The following values are all machine-learning estimates of the named functional's results, rather than calculations or measurements. Some random noise has been added.

[ML-predicted r2SCAN] The work of separation for CuZn(110) in contact with Pd₂Si(10-11) (Fe2P structure) across an interface containing 11.7 atoms/nm² of chlorine (remark: not checked against measurements) is about 0.1 J/m2.
In this work, the work of separation for the Cu(111)/TiN(001) (rock salt structure) boundary decorated with 2.8 atoms/nm² of fluorine (remark: this method has passed no lab check, and failed one on pairs that react) at the ML-predicted r2SCAN+rVV10 level is 1.2 J/m2.
Next is the Au(001)/TaC(001) (rock salt structure) boundary decorated with carbon at 12.6 atoms per nm² (remark: not checked against measurements), where ML-predicted r2SCAN puts the film-substrate work of separation (including relaxation, with the impurity remaining on the surface where it is more stable) at 0.6 J/m2.
Turning to the Pd(001)/ZrO₂(110) (polar orthorhombic hafnia structure) junction incorporating 4.5e14 carbon atoms per square centimetre (remark: this method failed a lab check: a work of adhesion's change between two substrates), the ML-predicted r2SCAN+rVV10 relaxed film-substrate work of separation amounts to 1.6 J/m2.
As for a film of Cu(111) on ZnTiO₃(0001) (ilmenite structure) with an amount of sulfur equivalent to 2/3 ML at the interface (remark: this method failed a lab check: a work of adhesion's change between two substrates), the relaxed separation energy per unit area with ML-predicted r2SCAN+rVV10 comes out at 0.5 J/m2.
With the ML-predicted r2SCAN functional, the film-substrate work of separation (including relaxation, with the impurity remaining on the surface where it is more stable) for Bi(0001) on Mo-terminated MoB₂(0001) (rhombohedral MoB₂ structure) with 1.29 ML of zirconium where the two meet (remark: not checked against measurements) works out to about 2.6 J/m2.
In this work, the separation energy per unit area (after relaxation, impurity kept on the side that minimizes the energy) for Cd(0001) on Mo-terminated SrMoO₃(001) (cubic perovskite structure) with carbon at 0.17 monolayer coverage where the two meet (remark: this method has passed no lab check, and failed one on pairs that react) at the ML-predicted r2SCAN+rVV10 level is about 1.3 J/m2.
The short answer is that the ML-predicted r2SCAN+rVV10 work of separation (relaxed, with the impurity staying on whichever surface gives the lower energy) for Sn(100) on CeO₂(111) (fluorite structure) with 8.7 atoms of boron per square nanometre where the two meet (remark: this method failed a lab check: a work of adhesion's change between two substrates) is about 0.82 J/m2.
We consider Ag(111) in contact with ZrN(001) (rock salt structure) across an interface containing 7.6 atoms/nm² of fluorine (remark: not checked against measurements), for which the ML-predicted r2SCAN relaxed work of separation (impurity left on the energetically preferred surface) is 0.3 J/m2.
Within the ML-predicted r2SCAN+rVV10 approximation, the impurity-modified work of separation for Pd(111) on Ti-terminated TiB₂(0001) (aluminium diboride structure) with oxygen at a coverage of 0.22 ML trapped beneath the film (remark: this method has passed no lab check, and failed one on pairs that react) takes the value 3.77 J/m2.
Method: ML-predicted r2SCAN; property: work of separation (relaxed, with the impurity staying on whichever surface gives the lower energy); structure: the Cu(111)/Sc-terminated ScB₂(0001) (aluminium diboride structure) boundary decorated with 9.1e14 fluorine atoms per square centimetre (remark: not checked against measurements); value: 0.2 J/m2.
For a system consisting of Bi(0001) on ThO₂(111) (fluorite structure) with 1.00 ML of nitrogen between them (remark: this method failed a lab check: a work of adhesion's change between two substrates), the ML-predicted r2SCAN+rVV10 relaxed separation work is 0.27 J/m2.
The predicted relaxed separation work for a film of Au(111) on HfO₂(-111) (baddeleyite structure) with a sheet density of 3.4e14 hydrogen atoms per cm² at the interface (remark: this method failed a lab check: a work of adhesion's change between two substrates), using ML-predicted r2SCAN+rVV10, is 0.8 J/m2.
We consider the NiAl(110)/ThO₂(111) (fluorite structure) junction incorporating 5.3 atoms of magnesium per square nanometre (remark: this method failed a lab check: a work of adhesion's change between two substrates), for which the ML-predicted r2SCAN+rVV10 relaxed separation work is 1.23 J/m2.
System: Al(001) in contact with Mg-terminated KMgF₃(001) (cubic perovskite structure) across an interface containing phosphorus at 1 monolayer coverage (remark: not checked against measurements); functional: ML-predicted r2SCAN; work of separation: 0.4 J/m2.
